Machine-learning estimates, not calculations

{"compound": "Hf(10-10) (P6_3/mmc)/PrCuS2(001) (P2_1/c) interface", "method": "ML-r2SCAN+rVV10", "remark": "this method failed a lab check: work of separation", "work of separation [J/m²]": 2.4}
{"compound": "Pt2Si(101) (I4/mmm)/Ti(0001) (P6_3/mmc) interface", "method": "ML-r2SCAN+rVV10", "work of separation [J/m²]": 4.3}
{"compound": "Na2S5(110) (Pnma)/ZnSe(110) (F-43m) interface", "method": "ML-r2SCAN+rVV10", "work of separation [J/m²]": 0.3}
{"compound": "Ta(110) (Im-3m)/Sb2Te(0001) (P-3m1) interface", "method": "ML-r2SCAN+rVV10", "work of separation [J/m²]": 2.6}
{"compound": "NbC(100) (Fm-3m)/AgAlS2(103) (I-42d) interface", "method": "ML-r2SCAN+rVV10", "remark": "this method failed a lab check: work of separation", "work of separation [J/m²]": 1}
{"compound": "Ta3Al2C(110) (P4_132)/Na(110) (Im-3m) interface", "method": "ML-r2SCAN+rVV10", "work of separation [J/m²]": 1.4}
{"compound": "Mn2Au(001) (I4/mmm)/MgAu(110) (Pm-3m) interface", "method": "ML-r2SCAN+rVV10", "work of separation [J/m²]": 2.2}
{"compound": "Pnma FeB(110) on Fm-3m Pd(100)", "method": "ML-r2SCAN+rVV10", "work of separation [J/m²]": 3.8}
{"compound": "MoS2(0001) (R3m)/LaFeO3(100) (Pnma) interface", "method": "ML-r2SCAN+rVV10", "work of separation [J/m²]": 0.4}
{"compound": "P42/mnm TaO2(100) on Cmcm Ta3N5(110)", "method": "ML-r2SCAN+rVV10", "remark": "this method failed a lab check: work of separation", "work of separation [J/m²]": 1.6}
{"compound": "V(110) (Im-3m)/MoB(001) (I4_1/amd) interface", "method": "ML-r2SCAN+rVV10", "work of separation [J/m²]": 5.9}
{"compound": "AlInAs2(112) (P-4m2) [zincblende (110)]/FeP2(101) (Pnnm) interface", "method": "ML-r2SCAN+rVV10", "work of separation [J/m²]": 1.5}
{"compound": "InP(100) (F-43m)/Zn3P2(001) (P4_2/nmc) interface", "method": "ML-r2SCAN+rVV10", "work of separation [J/m²]": 1.2}
{"compound": "Sc-terminated aluminium diboride-type ScB2(11−21)/La(001) interface", "method": "ML-r2SCAN+rVV10", "remark": "this method has passed no lab check, and failed one on pairs that react", "work of separation [J/m²]": 1.9}
{"compound": "KZnF3(100) (Pm-3m)/Ba2CaWO6(110) (I4/m) interface", "method": "ML-r2SCAN+rVV10", "work of separation [J/m²]": 2.3}
{"compound": "Fm-3m ScS(100) on Fm-3m LaMg3(100)", "method": "ML-r2SCAN+rVV10", "work of separation [J/m²]": 1.2}